Estimates, from a fitted model

For each compound: ML-estimated elastic stiffness c_11 [GPa]; ML-estimated volume modulus [gigapascals]; ML-estimated volume per atom [Å^3]
MnGe12 130 76 19.04
Ti0.41Sb1.59 130 65 24.7
Ce0.95Pr0.05 (P63/mmc, No. 194) 28 21.7 33.3
K2Mn3V4H4O12 180 87 11.18
S3Sb7 78 39.9 26.8
Ho3Se4 (I-43d, No. 220) 130 81 23.6
Ni0.28Au0.72 200 172 15.22
Y0.95Yb0.05 70 40.6 33.4
AlInAs2 100 68 25.0
NdCo3NiAs 200 133 14.62
Zr0.75V0.25Br3.1 23 11.9 31.3
Fe0.59Au0.41 190 142 14.37
LiBrO3 67 30.4 13.27
GaPd15Pt6 280 219 14.77
Al0.88W0.12 200 110 16.04
DyVCr4O10 270 170 10.78
TiBe13 350 120 8.65
Ho0.01Sm0.99S 140 58 23.1
CaMg2Pt9 270 190 15.75
BaAg2C2 (I4/mmm) 71 47.2 21.7
Er3EuCu5Ga3Pd3 140 95 17.53
MgS3 77 37.4 20.3
TiC0.8372N0.0728 500 241 10.68
Re0.06Fe0.94 220 165 12.03
MnNb2Ge3O9 140 79 13.35
Zr0.95Hf0.05F4 160 80 12.34
SrCd3Nb2O9 220 139 13.03
Rb3NaCr2O8 56 30.7 17.32
F2 6.3 4.01 15.15
Y9ZrAu3O20 240 151 13.57
Co2O3 390 236 8.95
Ho2C2O7 230 122 11.41